crystal & theory & remark & n-type Schottky barrier [eV] \\
\hline
V3Pt on β-Ga2O3(100) & ML-r2SCAN with HSE06 band edges & this method failed a lab check & 0.29 \\
NiSb₂/Si(110) Schottky contact, with Bi segregated at the interface & ML-r2SCAN with HSE06 band edges & this method failed a lab check & 0.50 \\
MoNi₃/diamond(111) Schottky contact & ML-r2SCAN with HSE06 band edges & this method failed a lab check & 4.31 \\
SrSi/GaAs(100) Schottky contact & ML-r2SCAN with HSE06 band edges & this method failed a lab check & 0.41 \\
Sc₃CoC₄/InP(100) Schottky contact & ML-r2SCAN with HSE06 band edges & this method failed a lab check & 0.15 \\
TaPt3 on diamond(001) & ML-r2SCAN with HSE06 band edges & this method failed a lab check & 4.30 \\
Nb₃Ga/InGaP₂(001) Schottky contact & ML-r2SCAN with HSE06 band edges & this method failed a lab check & 0.77 \\
TiCr₂/H-terminated diamond(110) Schottky contact & ML-r2SCAN with HSE06 band edges & this method failed a lab check & 4.61 \\
Ta₂Co/SiGe(100) Schottky contact & ML-r2SCAN with HSE06 band edges & this method failed a lab check & 0.66 \\
V₃Pd/ZnTe(001) Schottky contact & ML-r2SCAN with HSE06 band edges & this method failed a lab check & 1.45 \\
Mo3S4 on AlN(000-1) & ML-r2SCAN with HSE06 band edges & this method failed a lab check & 3.38 \\
Zr3Si2 on H-terminated diamond(110) & ML-r2SCAN with HSE06 band edges & this method failed a lab check & 4.76 \\
YPd3 on 4H-SiC(0001) & ML-r2SCAN with HSE06 band edges & this method failed a lab check & 1.46 \\
PdTe/4H-SiC(0001̄) Schottky contact & ML-r2SCAN with HSE06 band edges & this method failed a lab check & 1.63 \\
Hf₂Si/CdSe(0001̄) Schottky contact & ML-r2SCAN with HSE06 band edges & this method failed a lab check & 0.02 \\
RhBi/4H-SiC(0001) Schottky contact & ML-r2SCAN with HSE06 band edges & this method failed a lab check & 1.31 \\
AuAl2 on AlSb(110) & ML-r2SCAN with HSE06 band edges & this method failed a lab check & 0.93 \\
AuGa/diamond(100) Schottky contact & ML-r2SCAN with HSE06 band edges & this method failed a lab check & 4.65 \\
W₂B/Si(110) Schottky contact & ML-r2SCAN with HSE06 band edges & this method failed a lab check & 0.47 \\
Ni₃Ge/H-terminated diamond(100) Schottky contact & ML-r2SCAN with HSE06 band edges & this method failed a lab check & 4.91 \\
ZrGe/SiGe(100) Schottky contact & ML-r2SCAN with HSE06 band edges & this method failed a lab check & 0.57 \\
LaPb₃/H-terminated diamond(100) Schottky contact & ML-r2SCAN with HSE06 band edges & this method failed a lab check & 4.56 \\
Zr3Ir on 3C-SiC(001) & ML-r2SCAN with HSE06 band edges & this method failed a lab check & 0.34 \\
MgAu/AlGaN₂(0001̄) Schottky contact & ML-r2SCAN with HSE06 band edges & this method failed a lab check & 2.10 \\